In0.375Al0.625As0.5P0.5/In0.5Al0.5As0.75P0.25 on GaAs(110)
functional: ML-HSE06+SOC
remark: this method failed a lab check
hole barrier from the first layer into the second: -0.28 eV

ScSe/CdSe (0001) Schottky junction
functional: ML-r2SCAN
interface energy: -0.72 J/m²

Ac6WO12 (No. 148), actinium vacancy diffusion, ion charge: 3, path: the easiest
functional: ML-r2SCAN on a learned potential's paths
migration barrier: 2.14 eV

NaTaO3/PbHfO3, coherently strained to (001)-oriented PbHfO3
functional: an ML model of a dielectric-dependent hybrid+SOC
remark: this method failed a lab check
hole barrier from the first layer into the second: -0.67 eV

Ca2Fe(PO4)2 (P-1)
functional: ML-r2SCAN+U and HSE06
electronic permittivity: 2.78

Im-3m Fe(110) on Imma Zn2SnO4(100) [spinel (110)]
functional: ML-r2SCAN+rVV10 with HSE06 band edges
remark: this method failed a lab check
electron barrier: 0.03 eV

NaSbO3/Ba0.5Sr0.5HfO3 on SrHf0.5Sn0.5O3(001)
functional: an ML model of a dielectric-dependent hybrid+SOC
remark: this method failed a lab check
hole barrier from the first layer into the second: -0.07 eV

kesterite Ag2ZnSnTe4
functional: ML-G0W0 with spin-orbit coupling
estimated band gap: 0.71 eV

Er(TeO3)Cl (No. 14)
functional: ML-HSE06
electronic permittivity: 3.81

amorphous Ge58Si12S19Te11
functional: ML-r2SCAN
remark: a learned potential made the glass
static dielectric constant: 19.4

amorphous Co0.39S0.36Hf0.18Te0.07
functional: ML-r2SCAN+rVV10
remark: a learned potential made the glass
density: 7.89 g/cm³

Rb2HfSb4S8 (No. 14)
functional: ML-HSE06
electronic permittivity: 6.61

Ir6ZnAl5 (No. 123), (101) facet
functional: an ML model of the study of adsorption in HSE06+D4 (starting from r2SCAN+rVV10's structures)
adsorption energy of CO by HSE06+D4: -2.43 eV

DyYIn10PdPt (No. 123)
functional: ML-r2SCAN
shear modulus: 30.6 GPa

C-type promethium oxide, (111) facet, from the bulk band edges
functional: ML-r2SCAN
remark: 4f levels left out
ionization energy: 5.81 eV

Tl3AcSb2Te2Se4 (P-3m1), (01-12) surface
functional: ML-r2SCAN
surface energy: 0.23 J/m2